Predictions of a model fitted to DFT for possibly hypothetical materials:

the orthorhombic NdSbSe(100) surface (Pnma) was studied in ML-RPBE, where its adsorption energy of N by RPBE equals 2.1 eV.